melt-quenched amorphous (Al2O3)0.258(ZrO2)0.415(HfO2)0.327 by ML-r²SCAN (remark: a learned potential made the glass) => DC dielectric constant 16.5
Ta [Im-3m], dilute Y solute by ML-r²SCAN => solution energy referenced to the solute's elemental chemical potential 2.10 eV